MgSnP2(130) surface [Pbam], from the bulk band edges by ML-DFT (r2SCAN) → ionization potential (IP) 5.45 eV
BaPdPt2O6 [Cmmm], (001) surface, from the bulk band edges by ML-hybrid DFT (HSE06) → ionization potential (IP) 5.50 eV
Ba2Ni3O8(01-1) surface [P-1], from the bulk band edges by ML-hybrid DFT (HSE06) → ionization potential (IP) 5.57 eV
Hg2Mg2ZnSe5(1110) surface [I-4m2], from the bulk band edges by ML-r2SCAN+rVV10 → ionization potential (IP) 5.80 eV
Pr3NbO4I6(12-30) surface [P63/m], from the bulk band edges by ML-hybrid DFT (HSE06) (remark: 4f levels left out) → ionization potential (IP) 6.75 eV
CsKC4S4N6(041) surface [Cm], from the bulk band edges by ML-hybrid DFT (HSE06) → ionization potential (IP) 6.74 eV
Ba2LaInTe5(010) surface [Cmc21], from the bulk band edges by ML-hybrid DFT (HSE06) → ionization potential (IP) 5.78 eV
Rb2NaFeO3(001) surface [P-1], from the bulk band edges by ML-r2SCAN+U → ionization potential (IP) 2.47 eV
Ge3Hf2O10(010) surface [Cmm2], from the bulk band edges by ML-DFT (r2SCAN) → ionization potential (IP) 8.03 eV
Y2NiF8(20-3) surface [C2/m], from the bulk band edges by ML-r2SCAN+U → ionization potential (IP) 8.30 eV
K3RbV2O4F6(100) surface [P-1], from the bulk band edges by ML-hybrid DFT (HSE06) → ionization potential (IP) 6.89 eV
Ca4Y2MoO10(-112) surface [P-1], from the bulk band edges by ML-hybrid DFT (HSE06) → ionization potential (IP) 6.66 eV
ZnMnIn2Br6(100) surface [P1], from the bulk band edges by ML-hybrid DFT (HSE06) → ionization potential (IP) 6.34 eV
Zn2Be3O5 [Cmc21], (100) surface, from the bulk band edges by ML-hybrid DFT (HSE06) → ionization potential (IP) 7.44 eV
Zr2TeS3(100) surface [C2/m], from the bulk band edges by ML-hybrid DFT (HSE06) → ionization potential (IP) 5.77 eV
ErInSnGeO7(001) surface [P21/m], from the bulk band edges by ML-hybrid DFT (HSE06) (remark: 4f levels left out) → ionization potential (IP) 8.06 eV